Estimated by a model fitted to DFT

## monoclinic ZrO2, Hf on the Zr site beside Cl in place of one O atom
surrogate HSE06 results
reaction energy gain for Cl_O(+3) + Hf_Zr(0) → Cl_O–Hf_Zr(+3): -0.04 eV

## monoclinic Ga2O3, In on Ga's site next to interstitial F
surrogate HSE06 results
binding energy (Fermi level at the host's own trapped hole's level): 0.04 eV

## 4H-SiC (space group P63mc), complex of a Sc atom occupying a C site and a Si atom occupying a C site
ML-predicted HSE06 results
charge-conserving binding energy for Sc_C(+1) + Si_C(0) → Sc_C–Si_C(+1): 0.79 eV

## monoclinic HfO2, nearest-neighbor pair of an extra, interstitial K atom and substitutional W on the Hf sublattice
ML-predicted HSE06 results
binding energy (positive if they attract) (W_Hf(+2) + K_i(+1) → W_Hf–K_i(+3)): -0.19 eV

## CdTe, mobile interstitial P [+1], zinc-blende
ML-estimated r2SCAN results
migration barrier: 0.58 eV

## alpha-Al2O3 (space group R-3c), one Mg atom in place of a host Al atom directly beside Na at a site normally held by Al
ML-estimated HSE06 results
fixed-charge binding energy for Mg_Al(-1) + Na_Al(-2) → Mg_Al–Na_Al(-3): -0.96 eV

## wurtzite GaN, Na in place of one Ga atom paired with a Cu atom at an interstitial site
ML-estimated HSE06 results
Fermi-level-dependent binding energy at the conduction band's bottom: 1.64 eV

## α-BeO, Cd_Be substitution paired with P replacing an O atom
estimated HSE06 results
complex binding energy with E_F at mid-gap: 0.75 eV

## silicon, manganese atom at an interstitial site beside substitutional indium on the silicon sublattice
surrogate HSE06 results
remark: shallow levels aren't counted
transition level for +1/0 relative to the VBM: 0.84 eV

## cassiterite (SnO2), Ni_i defect immediately neighbouring substitutional F on the O site
estimated HSE06 results
binding energy (positive if they attract) (between neutral defects): 0.27 eV

## zinc-blende BAs, Fe_i defect paired with the Be-on-B substitution at nearest-neighbour distance
ML-HSE06 results
binding energy of the 0 complex: 0.85 eV

## zinc-blende GaAs, complex of interstitial Be and interstitial H
ML-predicted HSE06 results
binding energy with the Fermi level at mid-gap: 1.38 eV

## α-quartz SiO2, single Cu interstitial immediately neighbouring one F atom in place of a host O atom
ML-predicted HSE06 results
association energy for F_O(-1) + Cu_i(+1) → F_O–Cu_i(0): 2.59 eV

## cubic InP (space group F-43m), complex of Y in place of one In atom and an In vacancy
estimated HSE06 results
energy lowering upon pairing, Y_In(0) + v_In(-3) → Y_In–v_In(-3): 0.13 eV